A fitted model's guesses for real and hypothetical materials (not first-principles results):

ML-DFT (r2SCAN) run on LaFeC3 [P6/mmm] finished: formation energy = -0.12 eV per atom
ML-r²SCAN+rVV10 with HSE06 band edges run on tin selenohypodiphosphate [P21/c], nitrogen replacing selenium, growth conditions most conducive to defect formation (remark: further charges may be stable) finished: formation energy with Fermi level in mid gap = 1.65 eV
ML-r²SCAN+rVV10 run on Pm-3m NbRh3(110) on P63mc InN(10-10) (remark: this method failed a lab check) finished: work of separation = 3.09 J/m²
ML-DFT (r2SCAN) run on amorphous Co–Si–B (68 at.% Co, 3 at.% Si and 29 at.% B) (remark: a learned potential made the glass) finished: density = 7.97 g/cm³